{"formula": "In(101) contact to 1L-HfS2", "xc": "ML-r2SCAN+rVV10 with HSE06 band edges", "remark": "this method failed a lab check", "electron Schottky barrier [eV]": 0.2}
{"formula": "Na8TaNb7O24", "sg": "R3", "case": "neutral Nb vacancy, Nb-rich", "xc": "ML-r2SCAN meta-GGA", "energy of formation [eV]": 13.9}
{"formula": "TiPd2Hf", "sg": "I4/mmm", "case": "(112) surface", "xc": "ML-r2SCAN meta-GGA", "E_surf [J/m2]": 1.7}
{"formula": "sodium manganese oxide Na2Mn3O7", "sg": "P-1, No. 2", "case": "point defect Va(O)[0], at the O-rich extreme", "xc": "ML-r2SCAN+U", "energy of formation [eV]": 2.6}
{"formula": "Ta4Fe3Cu3Rh4", "sg": "I4/mmm", "case": "(118) surface", "xc": "ML-r2SCAN meta-GGA", "energy of hydrogen adsorption with the regularized-restored SCAN (r²SCAN) functional [eV]": -0.9}
{"formula": "Nb7W4Zr7TlCs4O42", "sg": "P1, No. 1", "xc": "ML-r2SCANh", "electronic part of the relative permittivity (ε_el)": 3.8}
{"formula": "Li(110)–paratellurite-structured TeO2(101) interface", "xc": "ML-r2SCAN+rVV10", "remark": "this method failed a lab check", "W_sep [J/m2]": 3.4}
{"formula": "Pmn21 Ag3AsS4(110) on P63mc ZnO(10-10), fit 2", "xc": "ML-r2SCAN+rVV10 with HSE06 band edges", "valence-band edge of Ag3AsS4 above that of ZnO [eV]": 0.9}
{"formula": "AlZnCaKS4", "sg": "Pc, No. 7", "xc": "ML-DD-r2SCANH with spin-orbit coupling", "predicted band gap E_g [eV]": 5.2}
{"formula": "cubic LiBr(100) grown on tetragonal BaTiO3(110)", "xc": "ML-r2SCAN+rVV10", "remark": "this method failed a lab check", "W_sep [J/m2]": 0.8}
{"formula": "Ge7RuTe16", "sg": "I-4, No. 82", "xc": "ML-HSE06 hybrid DFT", "predicted band gap E_g [eV]": 0.6}
{"formula": "Ra3AlO3P", "sg": "P6_3/mmc, No. 194", "case": "point defect C(P)", "xc": "ML-HSE06 hybrid DFT", "remark": "further charges may be stable", "(1-/0) charge transition level above the VBM [eV]": 1.4}